Source of all values: a machine-learned model estimating the named method's output, not calculations or measurements. Some random noise has been added.

The entry for the vacancy–Ru complex (V_O–Ru_Si) in zircon-type hafnium orthosilicate records the ML-predicted HSE06 pair binding energy (neutral pair from neutral constituents, isolated defects minus complex) as 4.42 eV.
The entry for a substitutional antimony dopant next to nickel in an interstitial position (Sb_C–Ni_i) in cubic carbon (#227) records the ML-predicted HSE06 binding energy (positive if they attract) (between neutral defects) as about 1.8 eV.
The value we adopt for the ML-predicted HSE06 Eb (neutral pair from neutral constituents, isolated defects minus complex) of the (Hf_N–Nb_i) defect complex in sinoite (disilicon dinitride oxide) is 4.30 eV.
If ML-predicted HSE06 is used for Se substituting for O neighboring a Co interstitial defect in corundum (Al2O3), the resulting association energy (neutral pair from neutral constituents, positive = bound) is 0.03 eV.
